ML estimates:

When melt-quenched amorphous Al0.64Te0.36O0.688N0.661 is calculated with ML-r2SCAN+rVV10 (remark: a learned potential made the glass), the density ρ is 4.27 g/cc.

We ran ML-r2SCAN+rVV10 on melt-quenched amorphous 46.7WO3·44.6BaO·8.7La2O3 (remark: a learned potential made the glass) and found that its density ρ is 5.97 g/cc.

We ran ML-r2SCAN+rVV10 on amorphous Ge10Se35Ga55 (remark: a learned potential made the glass) and found that its density ρ is 5.09 g/cc.

We ran ML-r2SCAN+rVV10 on melt-quenched amorphous 50.4La2O3·25.6HfO2·24.1BaO (remark: a learned potential made the glass) and found that its density ρ is 6.52 g/cc.

We ran ML-r2SCAN+rVV10 on melt-quenched amorphous Si29Te35Se36 (remark: a learned potential made the glass) and found that its density ρ is 3.93 g/cc.

We ran ML-r2SCAN on a-Fe55Co12Ni7B26 (remark: a learned potential made the glass) and found that its density ρ is 7.48 g/cc.

When melt-quenched amorphous 74.2ZrO2·25.8Bi2O3 is calculated with ML-r2SCAN+rVV10 (remark: a learned potential made the glass), the density ρ is 6.84 g/cc.

We ran ML-r2SCAN+rVV10 on melt-quenched amorphous 76.5CaO·19.8Ga2O3·3.7In2O3 (remark: a learned potential made the glass) and found that its density ρ is 3.91 g/cc.

When melt-quenched amorphous Si13Sb19P26Se42 is calculated with ML-r2SCAN+rVV10 (remark: a learned potential made the glass), the density ρ is 4.06 g/cc.

We ran ML-r2SCAN+rVV10 on melt-quenched amorphous Ge38Si19Sb5Se38 (remark: a learned potential made the glass) and found that its density ρ is 4.38 g/cc.

When melt-quenched amorphous 57.5SnO2·13.8Sc2O3·22.8ZrO2·6Ga2O3 is calculated with ML-r2SCAN+rVV10 (remark: a learned potential made the glass), the density ρ is 5.70 g/cc.

When melt-quenched amorphous 61.9SrO·35.1TiO2·3.1Ta2O5 is calculated with ML-r2SCAN+rVV10 (remark: a learned potential made the glass), the density ρ is 4.50 g/cc.

We ran ML-r2SCAN+rVV10 on amorphous Y58Cr26B9Zr7 oxynitride with 16% N (remark: a learned potential made the glass) and found that its density ρ is 4.95 g/cc.

We ran ML-r2SCAN+rVV10 on melt-quenched amorphous Ge4Sb12Se84 (remark: a learned potential made the glass) and found that its density ρ is 4.53 g/cc.

When melt-quenched amorphous 84.4HfO2·15.6B2O3 is calculated with ML-r2SCAN+rVV10 (remark: a learned potential made the glass), the density ρ is 7.90 g/cc.

We ran ML-r2SCAN+rVV10 on amorphous Si70B16Al14 oxide (remark: a learned potential made the glass) and found that its density ρ is 2.20 g/cc.

When melt-quenched amorphous 30.7Al2O3·54SiO2·15.3La2O3 is calculated with ML-r2SCAN+rVV10 (remark: a learned potential made the glass), the density ρ is 3.63 g/cc.

We ran ML-r2SCAN+rVV10 on melt-quenched amorphous 76.5SnO2·17.3Ta2O5·3.7In2O3·2.5Nb2O5 (remark: a learned potential made the glass) and found that its density ρ is 6.92 g/cc.

When melt-quenched amorphous 91HfO2·9BaO is calculated with ML-r2SCAN+rVV10 (remark: a learned potential made the glass), the density ρ is 8.98 g/cc.

We ran ML-r2SCAN on amorphous Ni52Al32Ta16 (remark: a learned potential made the glass) and found that its density ρ is 8.78 g/cc.

When melt-quenched amorphous Ge39Sb20Te29S12 is calculated with ML-r2SCAN+rVV10 (remark: a learned potential made the glass), the density ρ is 5.30 g/cc.

When amorphous Ta86Co14 oxide is calculated with ML-r2SCAN+rVV10 (remark: a learned potential made the glass), the density ρ is 7.40 g/cc.

When melt-quenched amorphous Ta27P12Te13Se48 is calculated with ML-r2SCAN+rVV10 (remark: a learned potential made the glass), the density ρ is 6.75 g/cc.

When melt-quenched amorphous 61.9P2O5·28.6Nb2O5·9.5SiO2 is calculated with ML-r2SCAN+rVV10 (remark: a learned potential made the glass), the density ρ is 3.18 g/cc.